Surrogate-model predictions

Q: What does ML-HSE06 give for scandium at a silicon site paired with tantalum on the silicon site in 4H-SiC?
A: The binding energy (positive if they attract) (Fermi level at mid-gap) is 0.66 eV.